Predictions of a model fitted to DFT for materials that may not exist (not simulated directly).

[ML-r2SCAN meta-GGA] MgZr/a-HfO2 (remark: a learned potential made the glass): work of separation W_sep without relaxation = 2.18 J/m^2
[ML-r²SCAN with HSE06's shift] melt-quenched amorphous S-Ge-Te (22 at.% Ge and 21 at.% Te, balance S) (remark: a learned potential made the glass; this method failed a lab check): estimated E_Tauc = 1.43 eV